All values below are estimates from a machine-learned model of what the named method would give, not calculations or measurements. Some random noise has been added.

The predicted relaxed adhesion energy (work per area to split the interface, minimized over which surface keeps the impurity) for rock salt-type TiC(001) coated with W(110), with an amount of S equivalent to 0.58 ML at the boundary (remark: this method has passed no lab check, and failed one on pairs that react), using ML-predicted r2SCAN+rVV10, is about 0.7 J/m².
With ML-predicted r2SCAN, the film-substrate work of separation (including relaxation, with the impurity remaining on the surface where it is more stable) for a layer of RuAl(110) on a substrate of MnP-type NiGe(011) with 13.3 atoms of B per square nanometre sandwiched between them (remark: not checked against measurements) is 2.4 J/m².
Turning to Au(111) bonded to RhSi(001) (FeSi structure) with an amount of S equivalent to 1/4 ML in between (remark: not checked against measurements), the ML-predicted r2SCAN work of separation amounts to 0.3 J/m2.
Note on Rh(001) bonded to O-ended delafossite-type PdCoO2(0001) with Zr at a dose of 4.9e14 cm^-2 in between (remark: this method has passed no lab check, and failed one on pairs that react): relaxed film-substrate work of separation with ML-predicted r2SCAN+rVV10 is about 4.7 J/m².
ML-predicted r2SCAN puts the film-substrate work of separation (including relaxation, with the impurity remaining on the surface where it is more stable) for the interface between Nb(110) and LiF(110) (rock salt structure) containing an amount of S equivalent to 0.22 ML (remark: not checked against measurements) at about 0.7 J/m2.
System: an overlayer of Ag(111) on Fe2P-type Pd2Si(10-11) with C impurities at 1.3e15 cm⁻² at the buried interface (remark: not checked against measurements); functional: ML-predicted r2SCAN; impurity-modified work of separation: about 1.0 J/m2.
When TiC(110) (rock salt structure) covered first with an amount of F equivalent to 0.60 ML and then with Co(0001) (remark: this method has passed no lab check, and failed one on pairs that react) is treated with ML-predicted r2SCAN+rVV10, the work of separation is 1.54 J/m2.
Within ML-predicted r2SCAN, the relaxed separation energy per unit area for the Pb(111)/B-ended VB2(0001) (aluminium diboride structure) stack with 0.57 ML of O between the layers (remark: not checked against measurements) comes to 0.78 J/m².
The separation energy per unit area (after relaxation, impurity kept on the side that minimizes the energy) for an interface holding an amount of B equivalent to 1/2 ML between Cu(111) and rutile-type RuO2(110) (remark: not checked against measurements), according to ML-predicted r2SCAN, is 2.1 J/m².
The value we adopt for the ML-predicted r2SCAN work of separation after relaxation of Pt(001) on SiO2(101) (α-cristobalite structure) with Al impurities at 7.3e14 cm⁻² trapped beneath the film (remark: not checked against measurements) is 0.3 J/m².
